# A fitted model's guesses

At the ML-r²SCAN level, Pt13Ag2 (P-6m2) shows a resistivity–mean free path product (ρλ) of 7 ×10⁻¹⁶ Ω m². At the ML-r²SCAN level, Ca3Mn2Ga4 (C2/m) shows a resistivity–mean free path product (ρλ) of 39 ×10⁻¹⁶ Ω m². According to ML-r²SCAN, HfZrMnCr (F-43m) has a resistivity–mean free path product (ρλ) of 13 ×10⁻¹⁶ Ω m². According to ML-r²SCAN, La6MgCo6GePt10 (C2/m) has a resistivity–mean free path product (ρλ) of 33 ×10⁻¹⁶ Ω m². According to ML-r²SCAN, Hf2PtPdCu2Ga2 (P-4m2) has a resistivity–mean free path product (ρλ) of 20 ×10⁻¹⁶ Ω m². According to ML-r²SCAN, Ti4WIr3 (P63mc) has a resistivity–mean free path product (ρλ) of 17 ×10⁻¹⁶ Ω m². According to ML-r²SCAN, V6RuRh5 (P2/m) has a resistivity–mean free path product (ρλ) of 15 ×10⁻¹⁶ Ω m². According to ML-r2SCAN+rVV10, Ba3Mg3Cu2Bi15 (P63mc) has a resistivity–mean free path product (ρλ) of 29 ×10⁻¹⁶ Ω m². At the ML-r²SCAN level, Ca5Ag21Sn14Ir25 (P-3m1) shows a resistivity–mean free path product (ρλ) of 24 ×10⁻¹⁶ Ω m². At the ML-r²SCAN level, Rh4Sn3 (I-43d) shows a resistivity–mean free path product (ρλ) of 20 ×10⁻¹⁶ Ω m². At the ML-r²SCAN level, Be10Si4Ni8SbPd3 (C2/m) shows a resistivity–mean free path product (ρλ) of 16 ×10⁻¹⁶ Ω m². According to ML-r²SCAN, Y2ZrGe2 (P4/mbm) has a resistivity–mean free path product (ρλ) of 31 ×10⁻¹⁶ Ω m². According to ML-r²SCAN, ErHfZn3CoPd (P3) has a resistivity–mean free path product (ρλ) of 22 ×10⁻¹⁶ Ω m². According to ML-r²SCAN, Sm9Ti8Al10In12Cu6 (C2/m) has a resistivity–mean free path product (ρλ) of 47 ×10⁻¹⁶ Ω m². At the ML-r²SCAN level, Mg5Si (Cmmm) shows a resistivity–mean free path product (ρλ) of 12 ×10⁻¹⁶ Ω m². According to ML-r²SCAN, BaAg4Ga8 (I4/mmm) has a resistivity–mean free path product (ρλ) of 17 ×10⁻¹⁶ Ω m².